These calculated values have been blurred a little, so none is exact

{"compound": "wurtzite AlN", "space_group": "P63mc", "system": "Zr on Al's site next to a vacancy of Al", "method": "approximate HSE06", "energy of the 0/-1 transition below the conduction band bottom [eV]": 3.36}
{"compound": "HfZrO4", "space_group": "Pc", "system": "La on Hf's site next to Ta on Hf's site, an ordered alloy", "method": "approximate HSE06", "remark": "some electrons of La_Hf–Ta_Hf(-3) may be the host's own; some electrons of La_Hf–Ta_Hf(-4) may be the host's own", "CBM-referenced depth of ε(-3/-4) [eV]": 0.2}
{"compound": "c-In2O3", "system": "C at an O site paired with a Ga_In substitution", "method": "approximate HSE06", "remark": "C_O–Ga_In(+6) may not be converged", "+6/+4 transition level relative to the CBM (downward) [eV]": 0.99}
{"compound": "InGaZnO4", "space_group": "P2/m", "system": "Mg_Zn substitution paired with a V_O vacancy, an ordered alloy", "method": "approximate HSE06", "+2/0 level below the conduction band minimum [eV]": 1.04}